Surrogate-model predictions for real and hypothetical materials:

With ML-DFT (r2SCAN), we obtain for monoclinic LaFeCoS2N (space group Cm, no. 8) (remark: without LO-TO splitting) a highest optical phonon frequency at Γ of 702 cm⁻¹.
With ML-DFT (r2SCAN), we obtain for rhombohedral Sr2YIn8TeIr (space group R-3, no. 148) a compression modulus of 49 GPa.
With an ML model of the study of adsorption in HSE06 (starting from r²SCAN's structures), we obtain for the CPt in the zinc-blende structure (110) surface a ΔE_O* (HSE06) of 0.2 eV.
Calculations on the YCu2/diamond(111) interface with ML-DFT (r2SCAN) yield an areal energy density of the interface of 2.8 J m⁻².
With ML-DFT (r2SCAN), we obtain for largely disordered AlBe on amorphous ZrO2 (remark: a learned potential made the glass; this method failed a lab check) an effective work function (EWF) of 3.7 eV.
With ML-RPBE, we obtain for the (120) surface of Ba2CBi (space group Pbam) a DFT-RPBE adsorption energy E_ads of S of -1.7 eV.
With ML-r²SCAN+rVV10 with HSE06 band edges, we obtain for monolayer WSe2 on CoSi2(110) (remark: this method failed a lab check) an n-type barrier height of 0.9 eV.
With ML-DFT (r2SCAN), we obtain for BaCdO2 (space group P3121) a direction-averaged coefficient of linear thermal expansion (CLTE) at 300 K of 9 10⁻⁶/K.
Calculations on the Rh2Sn/β-Ga2O3(010) interface with ML-r²SCAN with HSE06 band edges (remark: this method failed a lab check) yield an n-type barrier height of 1.1 eV.
With ML-DFT (r2SCAN), we obtain for rhombohedral Ni10O9 (space group R-3m, no. 166) (T/K = 300) a lattice thermal conductivity without isotope scattering of 14 W/m·K.
Calculations on the orthorhombic NbCr2C2 (010) surface (space group Cmcm, no. 63) with ML-DFT (r2SCAN) yield an E_vac − EF of 4.1 eV.
Calculations on Ga-site Si in rhombohedral ZnGa4As4S (space group R3m, no. 160) with ML-hybrid DFT (HSE06) (remark: further charges may be stable) yield an E(0/+) - E_VBM of 1.5 eV.
With ML-DFT (r2SCAN), we obtain for melt-quenched amorphous Hf10.4Te10.4Ti7.5Ta4.2O67.4 (remark: a learned potential made the glass) a static relative permittivity εr of 19.
Calculations on the (001) surface of K2WS4 (space group Pnma) with ML-r²SCAN+rVV10 yield an E_vac − E_VBM of 5.3 eV.
With ML-DFT (r2SCAN), we obtain for amorphous Ag51In49 oxide (remark: a learned potential made the glass) a static relative permittivity εr of 16.
With ML-r²SCAN+rVV10, we obtain for amorphous Si76N24 at 2.723 g/cm³ (remark: a learned potential made the glass) a formation energy of -0.2 eV/atom.